Calculated results with some random noise added

Compound	Symmetry	Case	Functional	Result
polar orthorhombic HfO2	Pca21, No. 29	Y-Zr pair (Y_{Hf}–Zr_{Hf})	approximate HSE06	transition level ε(-1/0) measured from the VBM 0.15 eV
SiC	F-43m	Na migration by the interstitial mechanism, 3C, charge +1	approximate HSE06	barrier to long-range migration in three dimensions 1.85 eV